{"formula": "crystalline Ta₃Ir gate on amorphous Al₂O₃, interfacial oxygen 7 nm⁻²", "xc": "ML-DFT-r2SCAN", "remark": "a learned potential made the glass; this method failed a lab check", "effective work function [eV]": 4.4}
{"formula": "crystalline Al₃V gate on amorphous ZrO₂", "xc": "ML-DFT-r2SCAN", "remark": "a learned potential made the glass; this method failed a lab check", "effective work function [eV]": 3.7}
{"formula": "Al₃Ir gate on amorphous HfO₂, interfacial oxygen 4.5 nm⁻²", "xc": "ML-DFT-r2SCAN", "remark": "a learned potential made the glass; this method failed a lab check", "effective work function [eV]": 3.6}
{"formula": "Ir₃Sc gate on amorphous HfO₂, interfacial oxygen 7 nm⁻²", "xc": "ML-DFT-r2SCAN", "remark": "a learned potential made the glass; this method failed a lab check", "effective work function [eV]": 4.9}